Calculated results with some random noise added

- alpha-Al₂O₃, Zn dopant on an Al site paired with a Ca dopant on an Al site (Zn_{Al}–Ca_{Al}): approximate HSE06 (remark: the host may rearrange around Ca_Al–Zn_Al(+2)) binding energy E_b (p-type limit, E_F = E_v, > 0 is attractive) 0.42 eV
- CuAu-I ordered InGaAs₂, Te dopant on an As site paired with a Sn dopant on an In site (Te_{As}–Sn_{In}), ordered alloy structure: approximate HSE06 binding energy E_b (E_F = E_v + E_g/2, > 0 is attractive) -0.24 eV
- baddeleyite-type HfO₂, W dopant on a Hf site paired with a Si dopant on a Hf site (W_{Hf}–Si_{Hf}): approximate HSE06 binding energy E_b ((Si_{Hf}–W_{Hf})²⁻ from Si_{Hf}⁻ + W_{Hf}⁻, > 0 is attractive) 0.16 eV
- Cu2 O1 in Pn-3m, H at an interstitial site paired with a Cu-site vacancy (Hᵢ–V_{Cu}): approximate HSE06 (remark: the host may rearrange around v_Cu(0)) binding energy E_b (p-type limit, E_F = E_v, > 0 is attractive) 2.36 eV
- Hf1 O4 Zr1 in Pc, Zr-site vacancy paired with a Ta dopant on a Hf site (V_{Zr}–Ta_{Hf}), ordered alloy structure: approximate HSE06 (remark: the host may rearrange around Ta_Hf–v_Zr(0); Ta_Hf–v_Zr can rearrange into a lower defect; v_Zr(0) can rearrange into a lower defect; the host may rearrange around v_Zr(0); v_Zr can rearrange into a lower defect) binding energy E_b (neutral defects, > 0 is attractive) 3.7 eV
- β-Ga2O3 in C2/m, Mg on Ga's site next to interstitial H: approximate HSE06 binding energy E_b (n-type limit, E_F = E_c, > 0 is attractive) 0.39 eV
- 4H-SiC in P6₃mc, Si-site vacancy paired with a Mg dopant on a Si site (V_{Si}–Mg_{Si}): approximate HSE06 (remark: Mg_Si–v_Si(-2) can rearrange into a lower defect; Mg_Si–v_Si can rearrange into a lower defect; v_Si can rearrange into a lower defect) binding energy E_b ((Mg_{Si}–V_{Si})²⁻ from Mg_{Si}²⁻ + V_{Si}⁰, > 0 is attractive) -0.32 eV
- Se1 Zn1, Zn-site vacancy paired with an In dopant on a Zn site (V_{Zn}–In_{Zn}): approximate HSE06 binding energy E_b (neutral defects, > 0 is attractive) 2.08 eV
- alpha-quartz SiO₂, P dopant on a Si site paired with a C dopant on an O site (P_{Si}–C_{O}): approximate HSE06 (remark: C_O–P_Si(-1) is lower with its parts further apart) binding energy E_b (n-type limit, E_F = E_c, > 0 is attractive) -0.72 eV
- Al1 As1, C dopant on an As site paired with a Be dopant on an Al site (C_{As}–Be_{Al}): approximate HSE06 binding energy E_b ((Be_{Al}–C_{As})²⁻ from Be_{Al}⁻ + C_{As}⁻, > 0 is attractive) -0.3 eV
- Ga1 N1, Ga-site vacancy paired with a Fe dopant on a Ga site (V_{Ga}–Fe_{Ga}): approximate HSE06 binding energy E_b ((Fe_{Ga}–V_{Ga})²⁻ from Fe_{Ga}⁰ + V_{Ga}²⁻, > 0 is attractive) 0.31 eV
- O4 Si1 Zr1 in I4₁/amd, oxygen divacancy (V_{O}–V_{O}): approximate HSE06 binding energy E_b ((V_{O}–V_{O})⁰ from V_{O}⁰ + V_{O}⁰, > 0 is attractive) 0.47 eV
- In1 P1, P-site vacancy paired with a Be dopant on an In site (V_{P}–Be_{In}): approximate HSE06 binding energy E_b (p-type limit, E_F = E_v, > 0 is attractive) 1.1 eV
- Si, Na at an interstitial site paired with a substitutional Au atom (Naᵢ–Au_{Si}): approximate HSE06 binding energy E_b ((Au_{Si}–Naᵢ)⁻ from Au_{Si}⁻ + Naᵢ⁺ + e⁻, > 0 is attractive) 0.66 eV
- h-BN in P6₃/mmc, H at an interstitial site paired with a Si dopant on a B site (Hᵢ–Si_{B}): approximate HSE06 binding energy E_b (E_F = E_v + E_g/2, > 0 is attractive) 2.35 eV
- tetragonal SrTiO₃, O-site vacancy paired with a F dopant on an O site (V_{O}–F_{O}): approximate HSE06 (remark: sensitive to the host's soft mode; the perfect host can distort, which the reference lacks) binding energy E_b (n-type limit, E_F = E_c, > 0 is attractive) -0.44 eV
- Al1 N1, Si dopant on an Al site paired with a C dopant on a N site (Si_{Al}–C_{N}): approximate HSE06 binding energy E_b (neutral defects, > 0 is attractive) 5.26 eV
- 2H-MoS₂ in P6₃/mmc, Ti dopant on a Mo site paired with a F dopant on a S site (Ti_{Mo}–F_{S}): approximate HSE06 binding energy E_b ((F_{S}–Ti_{Mo})⁻ from F_{S}⁰ + Ti_{Mo}⁻, > 0 is attractive) 1.41 eV
- hexagonal La₂O₃, Zr dopant on a La site paired with a F dopant on an O site (Zr_{La}–F_{O}): approximate HSE06 (remark: a level of Zr_La(0) may be missing) binding energy E_b ((F_{O}–Zr_{La})⁺ from F_{O}⁺ + Zr_{La}⁰, > 0 is attractive) 0.28 eV
- Hf1 O4 Si1 in I4₁/amd, Y dopant on a Hf site paired with a La dopant on a Hf site (Y_{Hf}–La_{Hf}): approximate HSE06 binding energy E_b (neutral defects, > 0 is attractive) -0.03 eV
- 2H-WSe₂, W-site vacancy paired with a N dopant on a Se site (V_{W}–N_{Se}): approximate HSE06 (remark: N_Se–v_W(0) is lower with its parts further apart) binding energy E_b ((N_{Se}–V_{W})⁰ from N_{Se}⁰ + V_{W}⁰, > 0 is attractive) -0.24 eV
- rhombohedral LaAlO3 in R-3c, Sr on La's site next to a vacancy of Al: approximate HSE06 binding energy E_b ((Sr_{La}–V_{Al})⁴⁻ from Sr_{La}⁻ + V_{Al}³⁻, > 0 is attractive) -0.33 eV
- Te1 Zn1, Zn-site vacancy paired with a N dopant on a Te site (V_{Zn}–N_{Te}): approximate HSE06 (remark: N_Te–v_Zn can rearrange into a lower defect) binding energy E_b (E_F = E_v + E_g/2, > 0 is attractive) -0.72 eV
- zinc-blende GaP in F-43m, Cd on Ga's site next to Zn on Ga's site: approximate HSE06 binding energy E_b ((Cd_{Ga}–Zn_{Ga})⁰ from Cd_{Ga}⁻ + Zn_{Ga}⁻ + 2 h⁺, > 0 is attractive) -0.44 eV